Estimated by a model fitted to DFT

3C-SiC, diffusion of the Ru_Si-Vac_Si complex, doubly positive | ML-HSE06 | migration barrier 6.28 eV
wurtzite GaN, complex formed by Ga-site Ca and N-site C | surrogate HSE06 | binding energy Eb (energy released on pairing) for n-type limit, EF = Ec -1.16 eV
2H-WSe2, complex formed by W-site Zn and W-site Nb | ML-HSE06 | binding energy Eb (energy released on pairing) for Nb_W^1- + Zn_W^0 + h⁺ -> (Nb_W-Zn_W)^0 0.39 eV
Si-I, complex formed by Cu at an interstitial site and the vacancy | ML-HSE06 | binding energy Eb (energy released on pairing) for Vac_Si^2- + Cu_i^1+ -> (Vac_Si-Cu_i)^1- 2.03 eV
wurtzite AlN (P6_3mc, No. 186), complex formed by Fe at an interstitial site and N-site O | ML-HSE06 (remark: shallow levels aren't counted) | (2+/1+) thermodynamic transition level above the valence band edge 2.47 eV
o-HfO2 (Pca2_1, No. 29), complex formed by Hf-site Lu and Hf-site Cu | ML-estimated HSE06 (remark: shallow levels aren't counted) | (1-/2-) thermodynamic transition level above the valence band edge 1.43 eV
alpha-quartz SiO2 (P3_221, No. 154), complex formed by Fe at an interstitial site and a Si vacancy defect | surrogate HSE06 | binding energy Eb (energy released on pairing) for Vac_Si^1- + Fe_i^1+ -> (Vac_Si-Fe_i)^0 5.6 eV
ZnTe (F-43m, No. 216), complex formed by Zn-site Sc and Zn-site Al | surrogate HSE06 | binding energy Eb (energy released on pairing) for neutral defects 0.78 eV
monoclinic ZrO2 (P21/c), O on Zr's site next to interstitial vanadium (V, which isn't a vacancy) | ML-predicted HSE06 (remark: shallow levels aren't counted) | (4-/5-) thermodynamic transition level below the conduction band edge 0.09 eV
c-In2O3, complex formed by In-site Mo and In-site Mo | estimated HSE06 (remark: shallow levels aren't counted) | (5+/4+) thermodynamic transition level above the valence band edge 0.84 eV
rhombohedral LaAlO3 (R-3c, No. 167), complex formed by Al-site Sc and Al-site Na | ML-predicted HSE06 (remark: shallow levels aren't counted) | (0/2-) thermodynamic transition level above the valence band edge 0.97 eV
zinc-blende GaP, interstitial Cd diffusion, net charge 0 | ML-estimated HSE06 | migration barrier 0.85 eV
zinc-blende AlAs, diffusion of the N_As-Vac_As complex, singly negative | ML-r2SCAN | migration barrier 2.95 eV
InGaZnO4 (P2/m, No. 10), complex formed by Co at an interstitial site and O-site N, an ordered alloy | surrogate HSE06 | binding energy Eb (energy released on pairing) for N_O^0 + Co_i^2+ -> (N_O-Co_i)^2+ 0.47 eV
ordered Hf0.5Zr0.5O2 (Pc, No. 7), complex formed by C at an interstitial site and Hf-site As, an ordered alloy | ML-estimated HSE06 (remark: shallow levels aren't counted) | (1+/1-) thermodynamic transition level above the valence band edge 3.39 eV
wurtzite ZnO (P6_3mc, No. 186), complex formed by Zn-site Zr and Zn-site Al | ML-HSE06 | binding energy Eb (energy released on pairing) for neutral defects -0.87 eV
wurtzite BeO, complex formed by Be-site In and Be-site B | ML-HSE06 (remark: shallow levels aren't counted) | (4-/5-) thermodynamic transition level above the valence band edge 9.4 eV
rutile SnO2, complex formed by Fe at an interstitial site and Sn-site Mg | surrogate HSE06 | binding energy Eb (energy released on pairing) for neutral defects 5.2 eV
α-Al2O3 (R-3c), Be on Al's site next to Ge on Al's site | ML-estimated HSE06 (remark: shallow levels aren't counted) | donor ionization energy (1+/0) 7.41 eV
cubic Y2O3 (Ia-3), interstitial Be next to interstitial O | ML-predicted HSE06 | binding energy Eb (energy released on pairing) for Be_i^2+ + O_i^2- -> (Be_i-O_i)^0 1.57 eV
CdTe (F-43m), Si migration by the interstitial mechanism, zinc-blende, charge 0 | surrogate r2SCAN | migration barrier 0.55 eV
zinc-blende GaAs, complex formed by Ga-site In and an As-on-Ga antisite | ML-estimated HSE06 (remark: shallow levels aren't counted) | (2+/1+) thermodynamic transition level above the valence band edge 0.46 eV
zinc-blende ZnSe, interstitial Hf diffusion, singly positive | surrogate r2SCAN | migration barrier 1.33 eV
zinc-blende InP (F-43m), Al on In's site next to Ti on In's site | ML-HSE06 (remark: shallow levels aren't counted) | (1+/0) thermodynamic transition level above the valence band edge 1.01 eV